Properties predicted by machine learning for real and hypothetical materials (not calculations):

Within ML-r2SCAN+rVV10, AgSe2 [R-3m] is found to have a real part of the dielectric function at 633 nm of -0.4.
ZrTa3MnGe [P31m] was studied in ML-r²SCAN, where its real part of the dielectric function at 633 nm equals 1.7.
Within ML-r²SCAN, TaMo2IrPt4 [Amm2] is found to have a real part of the dielectric function at 633 nm of 11.7.
Within ML-r²SCAN, TaAl7Ni3Sn12Rh4 [Amm2] is found to have a real part of the dielectric function at 633 nm of 4.3.